Estimated by a model fitted to DFT

monoclinic hafnium oxide in P2_1/c, #14, complex of a substitutional Nb impurity at the Hf site and a substitutional Nb impurity at the Hf site (Nb_Hf–Nb_Hf)
functional: ML-HSE06
binding energy (positive if they attract) (between neutral defects): 0.13 eV

theta-alumina, complex of a substitutional Si impurity at the Al site and a substitutional Fe impurity at the Al site (Si_Al–Fe_Al)
functional: estimated HSE06
remark: shallow levels aren't counted
transition level below conduction band (+1/0): 3.25 eV

4H-silicon carbide in P6_3mc, #186, complex of a Si vacancy and a substitutional Ru impurity at the Si site (V_Si–Ru_Si)
functional: ML-predicted HSE06
remark: shallow levels aren't counted
transition level below conduction band (-1/-2): 0.86 eV

diamond cubic silicon, complex of substitutional Pt and substitutional Pd (Pt_Si–Pd_Si)
functional: ML-predicted HSE06
remark: shallow levels aren't counted
transition level above valence band (-1/-2): 1.05 eV

Ga2O3 (gallium oxide) in C2/m, #12, Ta–vacancy pair moving on the Ga sublattice, β-phase, q=-1
functional: estimated r2SCAN
migration barrier: 2.7 eV